These calculated values have been blurred a little, so none is exact

monoclinic HfO2, Nb_Hf-N_i by approximate HSE06 (remark: Nb_Hf–N_i can rearrange into a lower defect) -> transition level (4+/3+) below Ec 4.63 eV
GaN, C_Ga-Si_Ga by approximate HSE06 -> double donor level (2+/+) below Ec 0.36 eV